Estimates for ideal, clean interfaces

Fd-3m ZrMo2(111) on R-3m MgB9N(0001) | ML-estimated r2SCAN+rVV10 (remark: this method failed a lab check: work of separation) | work per unit area to separate the interface into two free surfaces 5.71 J/m2
bcc W(100) with a RuO2(100) overlayer | ML-estimated r2SCAN+rVV10 | work per unit area to separate the interface into two free surfaces 4.83 J/m2